Estimated by a model fitted to DFT

Mo on Ge's site next to interstitial Mn in rutile GeO2 in P42/mnm was studied in ML-estimated HSE06, where its association energy ((Mo_Ge–Mnᵢ)••• from Mo_Ge• + Mnᵢ••, positive if bound) equals -0.29 eV. Within ML-HSE06, As on Ga's site next to Zn on Ga's site in InGaZnO4 in P2/m (an ordered alloy) is found to have an association energy ((As_Ga–Zn_Ga)• from As_Ga•• + Zn_Ga′, positive if bound) of 0.88 eV. Within surrogate HSE06, the Mg-H pair (Mg_Ga–Hᵢ) in CuAu-I ordered In₀.₅Ga₀.₅As in P-4m2 (ordered mixed crystal) is found to have an association energy ((Mg_Ga–Hᵢ)× from Mg_Ga′ + Hᵢ•, positive if bound) of 0.56 eV. Within surrogate HSE06, the As-Sr pair (As_S–Sr_W) in 2H-WS₂ in P6₃/mmc is found to have an association energy ((As_S–Sr_W)• from As_S× + Sr_W× + h⁺, positive if bound) of 0.82 eV. The Mn-Zn pair (Mn_Ga–Zn_Ga) in wurtzite GaN was studied in ML-estimated HSE06, where its association energy (neutral pair from neutral constituents, positive if bound) equals 1.19 eV. Interstitial Li next to interstitial O in monoclinic HfO2 in P21/c was studied in ML-HSE06, where its association energy (Fermi level at the host's own trapped hole's level, positive if bound) equals -0.85 eV. Within ML-HSE06, the P-H pair (P_Si–Hᵢ) in α-quartz SiO₂ in P3₂21 is found to have an association energy ((P_Si–Hᵢ)•• from P_Si• + Hᵢ•, positive if bound) of -1.18 eV. Within estimated HSE06, the Be-Ge pair (Be_Ga–Ge_Ga) in cubic GaP is found to have an association energy ((Be_Ga–Ge_Ga)× from Be_Ga′ + Ge_Ga•, positive if bound) of 0.35 eV. Within estimated HSE06, the Mn-vacancy pair (Mn_Ga–V_Ga) in beta-Ga₂O₃ in C2/m is found to have an association energy ((Mn_Ga–V_Ga)•• from Mn_Ga• + V_Ga•, positive if bound) of -0.06 eV. Teᵢ diffusion in Al₂O₃ in C2/m (θ-phase, q=0) was studied in surrogate r2SCAN, where its migration barrier equals 0.34 eV. Within ML-estimated HSE06, the Be-Zr pair (Be_Al–Zr_Al) in rhombohedral LaAlO₃ in R-3c is found to have an association energy (n-type limit, EF = Ec, positive if bound) of 0.33 eV. Within estimated r2SCAN, diffusion of Si-site Fe via Si vacancies in SiC in P6₃mc (4H, q=0) is found to have a migration barrier of 4.69 eV. Within ML-estimated HSE06, the Mo-N pair (Mo_La–N_O) in hexagonal La₂O₃ in P-3m1 (remark: shallow levels aren't counted) is found to have a (−2/−3) level's depth below the conduction band minimum of 0.37 eV. The O-S pair (O_F–S_F) in CaF₂ in Fm-3m was studied in estimated HSE06 (remark: shallow levels aren't counted), where its (+4/+3) level relative to the valence band maximum equals 1.22 eV. Within ML-predicted HSE06, the C-S pair (C_O–S_O) in cubic In₂O₃ is found to have an association energy ((C_O–S_O)•• from C_O•• + S_O×, positive if bound) of 0.86 eV. The Li-Lu pair (Li_Zn–Lu_Zn) in zincblende ZnTe was studied in estimated HSE06, where its association energy (neutral pair from neutral constituents, positive if bound) equals 2.61 eV. Within ML-estimated HSE06, the Mn-Sb pair (Mn_Sn–Sb_Sn) in α-SnO is found to have an association energy ((Mn_Sn–Sb_Sn)× from Mn_Sn′ + Sb_Sn•, positive if bound) of 0.31 eV. Within ML-HSE06, Ga on Si's site next to interstitial K in beta-Si3N4 in P63/m is found to have an association energy ((Ga_Si–Kᵢ)• from Ga_Si× + Kᵢ•, positive if bound) of 0.31 eV. The Li-K pair (Li_Mg–Kᵢ) in B1 MgO was studied in ML-HSE06, where its association energy ((Li_Mg–Kᵢ)× from Li_Mg′ + Kᵢ•, positive if bound) equals 0.8 eV. The Se-F pair (Se_Si–Fᵢ) in diamond cubic Si in Fd-3m was studied in ML-HSE06 (remark: shallow levels aren't counted), where its (+1/0) level relative to the valence band maximum equals 1.11 eV. Within ML-estimated HSE06, In on Zn's site next to P on Zn's site in wurtzite ZnO in P63mc (remark: shallow levels aren't counted) is found to have a (+4/+2) level relative to the valence band maximum of 1.27 eV. Within surrogate HSE06, the Na-Sb pair (Na_Y–Sb_Y) in bixbyite Y₂O₃ is found to have an association energy ((Na_Y–Sb_Y)× from Na_Y′′ + Sb_Y••, positive if bound) of 1.26 eV. Within ML-HSE06, Ge on Sc's site next to N on O's site in cubic Sc2O3 in Ia-3 (remark: shallow levels aren't counted) is found to have a (+4/+3) level relative to the valence band maximum of 1.21 eV. The La-Mg pair (La_Hf–Mg_Zr) in ordered Hf₀.₅Zr₀.₅O₂ in Pc (ordered mixed crystal) was studied in ML-predicted HSE06, where its association energy ((La_Hf–Mg_Zr)× from La_Hf′ + Mg_Zr•, positive if bound) equals 1.22 eV.